Compound & Space group & System & Method & Remark & Defect formation energy at mid-gap under the most favorable growth conditions [eV] \\
\hline
orthorhombic HfSiO$_{4}$ & Cmmm & point defect $\mathrm{Zn_{Hf}}$ & an ML model of the study of a defect (r2SCAN, against HSE06's band edges, with one trapped carrier's self-interaction removed) & further charges may be stable & 0.14 \\